Machine-learning estimates, not calculations

Formula	Space group	Case	Method	Result
diamond-cubic Ge	Fd-3m	nearest-neighbor pair of interstitial Co and a Si atom occupying a Ge site	estimated HSE06	binding energy (positive if they attract) (Fermi level at the valence band's top) 0.04 eV
polar orthorhombic HfO2	-	nearest-neighbour configuration of S at a site normally held by O and the Be_Hf substitutional defect	ML-HSE06	neutral binding energy 4.14 eV
α-quartz SiO2	-	nearest-neighbour pair of one C atom in place of a host O atom and Ca at a site normally held by Si	ML-predicted HSE06	binding energy with pair and constituents neutral 4.95 eV
zinc-blende ZnTe	-	Mg on Zn's site next to Sb on Zn's site	surrogate HSE06	binding energy of the complex formed via Mg_Zn(0) + Sb_Zn(0) → Mg_Zn–Sb_Zn(0) 0.13 eV
monoclinic ZrO2	-	C replacing an O atom next to Zn on the Zr site	estimated HSE06	binding energy (Fermi level at the conduction band's bottom) -0.7 eV
3C-SiC	-	Fe replacing a Si atom paired with Mg replacing a C atom	ML-predicted HSE06	binding energy associated with Fe_Si(0) + Mg_C(+1) → Fe_Si–Mg_C(+1) 1.64 eV
diamond cubic silicon	-	pair made of a substitutional arsenic atom and vanadium in an interstitial position	ML-HSE06	binding energy of the complex for Fermi level in the middle of the gap (energy cost of separating the pair) -0.24 eV
α-Al2O3	-	Si on Al's site next to interstitial Mn	ML-estimated HSE06	binding energy with the Fermi level at mid-gap -0.13 eV
rutile GeO2	-	Ta at a site normally held by Ge immediately neighbouring Ca occupying one Ge site	ML-predicted HSE06	binding energy (positive if they attract) (Ca_Ge(-2) + Ta_Ge(+1) → Ca_Ge–Ta_Ge(-1)) 1.1 eV
anatase TiO2	I41/amd	Al_Ti-Y_Ti pair	surrogate HSE06	neutral-state association energy 0.81 eV
α-SnO	P4/nmm	vacant Sn site paired with Be at an interstitial site at nearest-neighbour distance	ML-HSE06	pair binding energy for a Fermi level at mid-gap 2.52 eV
beta-Ga2O3	C2/m	hafnium substituting for gallium next to an extra, interstitial cobalt atom	ML-estimated HSE06	reaction energy gain for Hf_Ga(+1) + Co_i(+1) → Hf_Ga–Co_i(+2) -0.49 eV
wurtzite GaN	-	extra Cl atom between lattice sites paired with Sn substituting for Ga at nearest-neighbour distance	ML-predicted HSE06	binding energy of the 0 complex 0.6 eV
HfSiO4	I41/amd	complex of the Al-on-Hf substitution and one Be atom in an interstitial position at nearest-neighbour separation	ML-estimated HSE06	fixed-charge binding energy (q = +1) 1.87 eV
bulk hexagonal BN	-	extra, interstitial cobalt atom beside an extra, interstitial boron atom	surrogate HSE06	binding energy for E_F pinned at the valence band's top -2.2 eV
sinoite (Si2N2O)	-	N_O-Ti_Si complex	estimated HSE06	binding energy (positive if they attract) (Fermi level at the conduction band's bottom) -1.32 eV